Estimates, from a fitted model

Columns: ML-estimated band gap E_g [electronvolts]; ML-estimated bulk modulus K [gigapascals]
SnP2Se6 is 1.64 25.6
Tl0.94Rb0.06GaS2 is 2.75 30.8
Ca$_2$Be$_{0.05}$Cd$_{0.95}$P$_2$ (calcium beryllium cadmium phosphide) is 1.95 56
IBr$_3$ is 1.80 8.6
BaPr$_2$ZnSe$_5$ (barium praseodymium zinc selenide) is 1.99 53
La2MgS4 is 2.87 67
Eu$_2$S$_3$ (europium sulfide) is 1.69 81
Ga$_3$SiAg$_3$O$_8$ is 2.96 111
Sr$_4$NbGaO$_8$ (strontium niobium gallium oxide) is 3.94 121
Lu(InSe$_2$)$_3$ is 1.35 44.8
InCuSe$_{0.9}$S$_{1.1}$ is 1.22 62
Rb2AgAuCl6 (I4/mmm) is 1.66 19.0
Si$_{0.22}$Ge$_{0.78}$ is 0.94 80
CsNdHgTe3 (Cmcm) is 1.69 20.6
Yb$_{0.14}$V$_{1.86}$O$_5$ (ytterbium vanadium oxide) is 2.05 67
TeS$_3$ is 1.99 14.3